Estimates from a network trained on simulations for possibly hypothetical materials (not first-principles results).

Calculations on C8H6ClFO3 (space group P21, #4) with ML-r²SCAN and r²SCAN+rVV10 yield a static relative permittivity of 3.82.
Calculations on the Sr4Ta6Mo6Zn2N9(001) surface (space group C2/m, #12) with an ML model of the study of adsorption in HSE06+D4 (starting from r²SCAN's structures) yield an O* adsorption energy ΔE_ads (hybrid DFT, HSE06+D4) of -0.90 eV.
With ML-DD-RSH-CAM, we obtain for a Fe substitutional on La in LaBi2O4I (space group P4/mmm, #123) (remark: further charges may be stable) a (0/-1) level relative to the valence band maximum of 1.50 eV.
With ML-r2SCAN meta-GGA, we obtain for Pr2Cd6O8(O2) (space group P-1, #2) a shear modulus G of 35.0 GPa.
With ML-r²SCAN with HSE06 band edges, we obtain for a Se substitutional on O in LaBiZnO4 (space group Pc, #7) (in the growth environment that most promotes this defect) (remark: further charges may be stable) an energy of defect formation with the Fermi level at the gap centre of 2.31 eV.
With ML-r²SCAN+rVV10 with HSE06 band edges, we obtain for the monoclinic InGa3N4 (010) [wurtzite (11-20)]/orthorhombic KAuO2 (010) heterointerface a ΔEv (film relative to the substrate) of -0.09 eV.
Calculations on the (S_Ca + Ca_S) defect complex in anhydrous calcium sulfate (CaSO4) (space group P2/c, #13) (charge: 0) with ML-r2SCAN meta-GGA yield a close anti-site pair energy of 6.17 eV.
With ML-r²SCAN+rVV10 with HSE06 band edges, we obtain for the RuO2 (110)/monolayer α-In2Se3 (octahedral In down) junction (remark: this method failed a lab check) a Schottky barrier height for electrons of 0.10 eV.
With ML-HSE06 hybrid DFT, we obtain for a Zr substitutional on Sc in ScWN3 (space group R3c, #161) (remark: further charges may be stable) a (+1/0) level relative to the valence band maximum of 2.48 eV.
With ML-r2SCAN meta-GGA, we obtain for amorphous Al49Ca31Sr20 oxide (remark: a learned potential made the glass) a static dielectric constant of 10.7.
With ML-r2SCAN meta-GGA, we obtain for Ag2IrSbO4 (space group C2) a ΔEf of -0.77 eV atom⁻¹.
Calculations on Hf10Si9Ag2SnRh6 (space group P-43m, #215) with ML-r2SCAN meta-GGA yield a free-carrier plasma frequency of 1.96 eV.
Calculations on Rb2CuPbF6 (space group I4/m, #87) with ML-r2SCAN meta-GGA yield a valence-band hole effective mass of 1.49 m₀.
With ML-r2SCAN meta-GGA, we obtain for amorphous Mo0.64Fe0.26P0.1 (remark: a learned potential made the glass) a mass per unit volume of 9.08 g cm⁻³.
With ML-r2SCAN meta-GGA, we obtain for the Au2TiAl(111) surface (space group Fm-3m, #225) a γ_surf of 1.23 J/m^2.
Calculations on CoSb2O3Cl2 (space group P-1, #2) with ML-r2SCAN meta-GGA yield a valence-band hole effective mass of 4.5 m₀.
With ML-r2SCAN meta-GGA, we obtain for Sc2ZnAgRuPt (space group Fm-3m, #225) a compression modulus of 139 GPa.
Calculations on the Rh (100)/monolayer GaTe junction with ML-r²SCAN+rVV10 with HSE06 band edges (remark: this method failed a lab check) yield a Schottky barrier height for electrons of 0.90 eV.
Calculations on the rhombohedral Ba3P2O8 (0001)/rhombohedral AlF3 (0001) interface with ML-r²SCAN+rVV10 (remark: this method failed a lab check) yield a W_sep of 0.22 J/m^2.
Calculations on IrPd5P (space group P4/mmm, #123) with ML-r2SCAN meta-GGA yield a free-carrier plasma frequency of 4.19 eV.
Calculations on a Sn-on-Ga antisite defect in Ga2Sn5Te3S10 (space group C2, #5) (in the growth environment that most promotes this defect) with ML-r²SCAN+rVV10 with HSE06 band edges (remark: further charges may be stable) yield an energy of defect formation with the Fermi level at the gap centre of 0.24 eV.
With ML-r2SCAN meta-GGA, we obtain for CaCdSi2NiO7 (space group P-421m, #113) an effective mass of electrons of 0.51 m₀.
Calculations on P63/mmc Cr2AlC(0001) on F-43m ZnSe(110) with ML-r²SCAN+rVV10 with HSE06 band edges (remark: this method failed a lab check) yield a Schottky barrier height for electrons of 0.27 eV.
Calculations on Y4Lu8Hf3W9O42 (space group P-1, #2) with ML-r²SCAN+U yield a ΔEf of -3.17 eV atom⁻¹.
With ML-r2SCAN meta-GGA, we obtain for rhombohedral lanthanum tungsten nitride an optical permittivity ε_opt of 11.4.
With ML-r²SCAN+rVV10 with HSE06 band edges, we obtain for Nb (110) on a wolframite-type MgWO4 (010) substrate a Schottky barrier height for electrons of 0.51 eV.
With an ML model of a dielectric-dependent hybrid + spin-orbit coupling, we obtain for β-AlGaO3/β-Al1.5Ga0.5O3 on β-Al0.5Ga1.5O3(010) (remark: this method failed a lab check) a ΔEv (first layer relative to the second layer) of 0.13 eV.
With ML-r²SCAN with HSE06 band edges, we obtain for Be on β-Ga2O3(100) (remark: this method failed a lab check) a Schottky barrier height for electrons of -0.15 eV.
Calculations on amorphous In0.06Ge0.25Sb0.05Te0.64 with ML-r²SCAN+rVV10 (remark: a learned potential made the glass) yield a formation energy per atom of 0.00 eV atom⁻¹.
With ML-r²SCAN+rVV10, we obtain for the rhombohedral BiFeO3 (11-20)/tetragonal MgF2 (100) interface (remark: this method failed a lab check) a W_sep of 1.54 J/m^2.
Calculations on amorphous Zr0.54Ti0.39La0.07O1.965 with ML-r²SCAN with HSE06's shift (remark: a learned potential made the glass; this method failed a lab check) yield an estimated optical band gap (Tauc) of 4.34 eV.
With ML-r2SCAN meta-GGA, we obtain for Am17Ti6RuO36 (space group P1, #1) an estimated band gap of 0.00 eV.